Estimated by a model fitted to DFT

## Cmcm HfSi2(010) on P-3m1 Er2O2Se(01-11)
ML-estimated r2SCAN+rVV10 results
remark: this method failed a lab check: work of separation
work of separation W_sep: 1.82 J/m2

## Fm-3m LaBi(100)/R-3m Ba2NF(01-12) stack
ML-estimated r2SCAN+rVV10 results
remark: this method failed a lab check: work of separation
work of separation W_sep: 0.4 J/m2

## I4/mmm Pa(110)/Pmmn RuB2(001) stack
ML-estimated r2SCAN+rVV10 results
work of separation W_sep: 5.35 J/m2

## Pnma BeAl2O4(010)/F-43m BP(100) stack
ML-estimated r2SCAN+rVV10 results
work of separation W_sep: 2.9 J/m2

## Ca(001) on B-ended ScB2(0001) (aluminium diboride structure)
ML-estimated r2SCAN+rVV10 results
remark: this method has passed no lab check, and failed one on pairs that react
work of separation W_sep: 3.58 J/m2

## P4/mbm Hf3Ge2(110) on C2/m CuAl(11-2)
ML-estimated r2SCAN+rVV10 results
work of separation W_sep: 3.41 J/m2

## Pm-3m MgAu(111)/Im-3m Na(110) stack
ML-estimated r2SCAN+rVV10 results
work of separation W_sep: 1.34 J/m2

## P6_3/mcm Hf5Ge3(10-10)/I4/mmm Pa(101) stack
ML-estimated r2SCAN+rVV10 results
work of separation W_sep: 3.71 J/m2

## P6_222 TaGe2(10-11)/Fm-3m Pt(111) stack
ML-estimated r2SCAN+rVV10 results
work of separation W_sep: 4 J/m2

## P6/mmm TiB2(0001)/P2_12_12 Pd7Se4(110) stack
ML-estimated r2SCAN+rVV10 results
work of separation W_sep: 4.55 J/m2

## Pm-3m YAg(110)/Ima2 Ca2Al2O5(010) stack
ML-estimated r2SCAN+rVV10 results
remark: this method failed a lab check: work of separation
work of separation W_sep: 2.12 J/m2

## Pm-3m CuAu3(110)/P-43m Cu3NbS4(110) stack
ML-estimated r2SCAN+rVV10 results
remark: this method failed a lab check: work of separation
work of separation W_sep: 1.3 J/m2